# Machine-learning estimates for materials that may not exist

BH33C29O5 (Cmcm) by ML-DFT-r2SCAN => ion-clamped dielectric constant (r²SCAN) 2.67
NbCs2I2Br4 (P-1) by ML-DFT-r2SCAN => ion-clamped dielectric constant (r²SCAN) 4.04
MnCoF6 (R-3) by ML-r²SCAN+U and HSE06 => electronic part of the relative permittivity (ε_el) 2.91
CdBi2O4 (C2/m) by ML-DFT-r2SCAN => electronic part of the relative permittivity (ε_el) 5.39
YBi3B2SO8 (R-3) by ML-r²SCANh => electronic part of the relative permittivity (ε_el) 4.98
In5AgSe8 (P-42m) by ML-r²SCAN and r²SCAN+rVV10 => electronic part of the relative permittivity (ε_el) 7.36
VSr5O6 (C2/m) by ML-DFT-HSE06 => electronic part of the relative permittivity (ε_el) 3.65
SnSrBaAs2 (P21/c) by ML-r²SCAN and r²SCAN+rVV10 => electronic part of the relative permittivity (ε_el) 10.2
AuNaBa4O8 (C2) by ML-r²SCANh => electronic part of the relative permittivity (ε_el) 4.05
ScPS4 (I222) by ML-DFT-HSE06 => electronic part of the relative permittivity (ε_el) 4.68
BiAl2TeS3 (I-4) by ML-HSEsol => electronic part of the relative permittivity (ε_el) 6.72
Ba12Al14O33 (P1) by ML-PBE0 => electronic part of the relative permittivity (ε_el) 2.84
Nb2NiO6 (P42/mnm) by ML-r²SCAN+U and HSE06 => electronic part of the relative permittivity (ε_el) 5.41
Mg2SrTi3O9 (Cmm2) by ML-DFT-r2SCAN => ion-clamped dielectric constant (r²SCAN) 5.17
CaTiS3 (Pnma) by ML-HSE06, on the structure from r²SCANh => ε_∞ (HSE06) 10.9
InNa5S4 (P21/m) by ML-DFT-r2SCAN => electronic part of the relative permittivity (ε_el) 3.69
TlMoBr6 (P-1) by ML-r²SCAN+U+rVV10 and HSE06 => electronic part of the relative permittivity (ε_el) 5.85
CuInGd3Li2PO10 (I-4) by ML-DFT-r2SCAN => ion-clamped dielectric constant (r²SCAN) 4.31
Na3BiP2O8 (C2/m) by ML-DFT-r2SCAN => electronic part of the relative permittivity (ε_el) 2.96
TaMg2LaO6 (P21) by ML-DFT-r2SCAN => electronic part of the relative permittivity (ε_el) 4.02
InTbO3 (Pnma) by ML-DFT-r2SCAN => electronic part of the relative permittivity (ε_el) 4.32
ZnBe2Li3As3 (P3m1) by ML-DFT-r2SCAN => ion-clamped dielectric constant (r²SCAN) 9.2
V2FeO6 (C2/c) by ML-HSE06, on the structure from r²SCAN+U => electronic part of the relative permittivity (ε_el) 4.33
BiLaO2Se (P21/m) by ML-DFT-HSE06 => electronic part of the relative permittivity (ε_el) 6.16